ZnTe(110) grown on Ca4Sb2O(001) by ML-r2SCAN+rVV10 (remark: this method failed a lab check) → work of separation 0.39 J/m²